| Crystal | Space group | Case | Method | Result |
|---|---|---|---|---|
| NaMg$_{3}$Al$_{2}$BTe$_{5}$S$_{3}$ | C2 | - | ML-r²SCAN+rVV10 shifted to the HSE06 gap | onset of direct absorption at 10 per μm 3.71 eV |
| Li$_{2}$CdSnTe$_{2}$S$_{2}$ | C2 | at 300 K | ML-DFT (r2SCAN) | isochoric heat capacity 1.39 MJ/(m³ K) |